However they are worded, all statements below give machine-learned estimates of the named method's results, not calculations or measurements. Some random noise has been added.

For zinc-blende InP with an extra Al atom between lattice sites sitting right next to substitutional Bi on the In site (remark: all defects neutral), ML-HSE06 gives the defect-pair binding energy as 0.1 eV.
With exchange and correlation described by ML-HSE06, the binding energy (cost of moving the two defects far apart, all species neutral) for substitutional Sb on the P site immediately neighbouring substitutional C on the P site in InP is 0.18 eV.
Turning to a single Bi atom replacing As directly beside Si occupying one As site in InGaAs2, the ML-HSE06 association energy (energy released on pairing, with all species neutral) amounts to about 0.3 eV.
With ML-HSE06, the neutral-state binding energy for a single Ge atom replacing Mo as a nearest neighbour of Nb on the Mo sublattice in monolayer MoSe2 is about 0.8 eV.
For the binding energy (cost of moving the two defects far apart, all species neutral) of interstitial W adjacent to interstitial Au in bixbyite Y2O3, ML-HSE06 yields 3.9 eV.
Property: pair binding energy; system: the Br-on-O substitution immediately neighbouring Cr at a site normally held by Sn in litharge-type SnO (remark: all defects neutral); ML-HSE06 value: 1.7 eV.
Based on ML-HSE06, the binding energy (separated minus paired, all defects neutral) for Pd at an interstitial site immediately neighbouring C substituting for O in bixbyite Y2O3 is estimated at about 4.6 eV.
Turning to the nearest-neighbour pair of a single C atom replacing Se and S substituting for Se in monolayer MoSe2, the ML-HSE06 binding energy (cost of moving the two defects far apart, all species neutral) amounts to 0.38 eV.
Method: ML-HSE06; property: pair binding energy (neutral charge states, negative if unbound); structure: Zr occupying one Ti site as a nearest neighbour of a single Ba atom replacing Ti in anatase TiO2; value: 0.5 eV.
The ML-HSE06 prediction for the defect-pair binding energy (all species neutral, positive for attraction) of the nearest-neighbour pair of the F-on-N substitution and one Mn atom in an interstitial position in bulk hexagonal BN is 3.6 eV.
With the ML-HSE06 functional, the pair binding energy for a single In atom replacing W next to Co at a site normally held by W in bulk 2H-WSe2 (remark: all defects neutral) works out to about 0.86 eV.
With exchange and correlation described by ML-HSE06, the neutral-pair binding energy for P substituting for Al and the Cr_Al substitutional defect in adjacent positions in the Al2O3 (C2/m) lattice is 0.8 eV.
Note on interstitial Na taken up by an empty Al lattice site in wurtzite AlN: binding energy (energy released when two neutral defects form a neutral pair) with ML-HSE06 is about 7.87 eV.
In ML-HSE06, the pair binding energy (neutral charge states, negative if unbound) associated with the Cu_i defect as a nearest neighbour of the C_i defect in rutile GeO2 is about 1.1 eV.
